crystal; symmetry; case; theory; remark; result
BiSiSe3; No. 162; paired Bi-on-Se and Se-on-Bi antisites, charge: 0; ML-r2SCAN+rVV10; -; energy to exchange two nearby atoms 2.52 eV
SrY3Si4; No. 2; (103)-oriented surface; an ML model of the study of adsorption in HSE06+D4 (starting from r2SCAN's structures); -; adsorption energy of H by HSE06+D4 -0.60 eV
BaSrF4 bilayer; -; -; ML-r2SCAN+rVV10; this method failed a lab check; work of separation 0.349 J/m²
single-layer SnS/As(0001) interface; -; -; ML-r2SCAN+rVV10 with HSE06 band edges; this method failed a lab check; electron barrier 1.24 eV
SrTiIrO6; No. 149; -; ML-r2SCAN; -; hole mass 6.0 m_e
Nb6IrAl; No. 200; (210)-oriented surface; ML-r2SCAN; -; surface energy 2.57 J/m²
La4Co5Cu2; No. 86; -; ML-r2SCAN; -; energy of formation 0.02 eV per atom
Ca3CTe; No. 221; -; ML-r2SCAN+rVV10; -; energy of formation -0.74 eV per atom
amorphous Ge–Si–Te–Se (38 at.% Ge, 11 at.% Si, 31 at.% Te and 20 at.% Se); -; -; ML-r2SCAN; a learned potential made the glass; static dielectric constant 19.6
crystalline Hf3Nb on amorphous HfSiO4; -; -; ML-r2SCAN; "a learned potential made the glass; this method failed a lab check"; effective work function 3.92 eV
Mg2VGa5O12; No. 8; -; ML-r2SCAN; -; mean electron mass 5.9 electron masses
NaTlTiCrVO5(SiO4); No. 12; -; ML-r2SCAN; -; predicted band gap 1.65 eV
Ti5Mn2SiC5; No. 123; -; ML-r2SCAN; -; bulk modulus 196 GPa
amorphous Si–As–Se (18 at.% Si, 26 at.% As and 56 at.% Se); -; -; an ML model of a learned potential; -; density 3.58 g/cm³
crystalline HfMoC2 on an a-HfO2 substrate, interfacial oxygen 7 nm⁻²; -; -; ML-r2SCAN; a learned potential made the glass; unrelaxed work of separation 3.08 J/m²
Mg2RhGa3; C2/c; -; ML-r2SCAN; -; shear modulus 42.5 GPa